rhombohedral SrCN2(01-12)/tetragonal SnF4(001) interface; ML-r²SCAN+rVV10 with HSE06 band edges; valence-band edge of SrCN2 above that of SnF4: 5.14 eV
Rb2AgPdO2 [Pnnm]; ML-HSE06; predicted bandgap: 1.86 eV
(2-10) BaVPO6 surface [P-1], from the bulk band edges; ML-HSE06; ionization potential (IP): 8.38 eV
Zn [Fm-3m], Rh at infinite dilution; ML-r2SCAN; E_sol relative to the pure solute element: -1.14 eV
amorphous Mg0.76Si0.24Ox; an ML model of a learned potential; density ρ: 2.85 g/cm^3
LiAsSeS [Pm]; ML-r2SCAN; static dielectric constant κ: 34.0
cubic RuTe2, point defect Br_Te; ML-r²SCAN with HSE06 band edges (remark: further charges may be stable); donor level (1+/0) above E_v: 0.74 eV
InMnC3 [R-3], (0001) surface; an ML model of the study of adsorption in HSE06+D4 (starting from r²SCAN's structures); HSE06+D4 adsorption energy of oxygen: 1.27 eV
CuBeGaS3 [Cm]; ML-r2SCAN (remark: without LO-TO splitting); highest optical phonon frequency at Γ: 555 cm⁻¹
La4MgZn3Fe6Pd2 [I4/mmm]; ML-r2SCAN; Drude plasma energy ħΩ_p: 2.29 eV
Al0.3125Ga0.6875Sb–Al0.6875Ga0.3125As0.25Sb0.75 heterointerface, pseudomorphic on InP(001); ML-HSE06+SOC (remark: this method failed a lab check); valence-band edge of Al0.3125Ga0.6875Sb above that of Al0.6875Ga0.3125As0.25Sb0.75: 0.39 eV
P-3m1 ZrTe2(0001) on Pnma YCuS2(001); ML-r²SCAN+rVV10 with HSE06 band edges (remark: this method failed a lab check); E_c − E_F at the interface: 1.50 eV